Rough figures, taken from calculations and perturbed at random

approximate HSE06 predicts that the Vac$_{\mathrm{Mg}}$-F$_{\mathrm{O}}$ associate in magnesium oxide (MgO) has a binding energy (positive if they attract) (F_O(+1) + v_Mg(-1) → F_O–v_Mg(0)) of 1.06 eV.
approximate HSE06 gives Be on B's site next to Be on B's site in h-BN (space group P63/mmc) a binding energy (positive if they attract) (Be_B(0) + Be_B(0) + h⁺ → Be_B–Be_B(+1)) of 0.63 eV.
approximate HSE06 gives the Vac$_{\mathrm{Si}}$-As$_{\mathrm{Si}}$ associate in quartz (silica) (space group P3$_{2}$21, no. 154) (remark: As_Si–v_Si(-1) has rearranged away from the named sites; the host may rearrange around As_Si–v_Si(-1); the host may rearrange around v_Si(-2)) a binding energy (positive if they attract) (As_Si(+1) + v_Si(-2) → As_Si–v_Si(-1)) of 4.25 eV.
approximate HSE06 predicts that Mg on Hf's site next to Si on Hf's site in HfZrO4 (space group Pc) (an ordered alloy) (remark: the host may rearrange around Mg_Hf–Si_Hf(0)) has a binding energy (positive if they attract) (Mg_Hf(-1) + Si_Hf(+1) → Mg_Hf–Si_Hf(0)) of 1.84 eV.
approximate HSE06 gives B on Al's site next to Ge on Al's site in wurtzite AlN (space group P63mc) a binding energy (positive if they attract) (B_Al(0) + Ge_Al(-1) → B_Al–Ge_Al(-1)) of 0.27 eV.
approximate HSE06 predicts that the Cu$_{\mathrm{i}}$-Sr$_{\mathrm{Hf}}$ associate in monoclinic hafnium oxide has a binding energy (positive if they attract) (Sr_Hf(-2) + Cu_i(+1) → Sr_Hf–Cu_i(-1)) of 0.46 eV.
approximate HSE06 gives the Mg$_{\mathrm{Ga}}$-Mg$_{\mathrm{Ga}}$ associate in gallium arsenide (GaAs) a binding energy (positive if they attract) (Mg_Ga(-1) + Mg_Ga(-1) → Mg_Ga–Mg_Ga(-2)) of -0.63 eV.
approximate HSE06 predicts that the Vac$_{\mathrm{O}}$-Ge$_{\mathrm{Zr}}$ associate in monoclinic zirconia has a binding energy (positive if they attract) (Ge_Zr(0) + v_O(+2) → Ge_Zr–v_O(+2)) of 0.6 eV.
approximate HSE06 gives F on O's site next to Sn on In's site in InGaZnO4 (space group P2/m) (an ordered alloy) a binding energy (positive if they attract) (between neutral defects) of -0.89 eV.
approximate HSE06 predicts that the Zn$_{\mathrm{Ga}}$-C$_{\mathrm{O}}$ associate in beta-gallium oxide (remark: the host may rearrange around C_O–Zn_Ga(+5); C_O–Zn_Ga(+5) may not be converged) has a binding energy (positive if they attract) (C_O(+4) + Zn_Ga(+1) → C_O–Zn_Ga(+5)) of 4.33 eV.
approximate HSE06 predicts that P on Si's site next to interstitial H in ZrSiO4 (space group I41/amd) has a binding energy (positive if they attract) (between neutral defects) of 2.44 eV.
approximate HSE06 predicts that the Cl$_{\mathrm{i}}$-As$_{\mathrm{Si}}$ associate in silicon (Si) has a binding energy (positive if they attract) (between neutral defects) of 1 eV.